Formula; Symmetry; Theory; Remark; Result
amorphous La33Hf25Y23N19 oxide; -; ML-r2SCAN+rVV10; a learned potential made the glass; per-atom formation energy -3.5 eV per atom
ordered GaAs0.25P0.75(011); Pmn2_1; ML-r2SCAN+rVV10; -; ionization potential 5.4 eV